The following values are all machine-learning estimates of the named functional's results, rather than calculations or measurements. Some random noise has been added.

The ML-predicted HSE06 data give the pairing energy (neutral defects, isolated defects minus complex) for As(Ge)–Mg(Ge) in zinc-blende Si0.5Ge0.5 (F-43m, No. 216, an ordered alloy) as 1.4 eV.
For YGa2 on Si(111) with the niobium interstitial at the interface (remark: an idealized interface), ML-predicted r2SCAN gives the segregation energy (energy change on moving the dopant from inside the semiconductor to its most stable interface site) as -0.6 eV.
Using ML-predicted HSE06, we find that the binding energy (positive if they attract) (between neutral defects) for O substituting for N next to Pd substituting for Ga in wurtzite GaN is 1.79 eV.
We report the ML-predicted r2SCAN dopant segregation energy (positive if the dopant prefers the semiconductor interior to every interface site) for the ruthenium interstitial at the buried interface of HfSn-covered Ge(100) (remark: an idealized interface) as -2.94 eV.
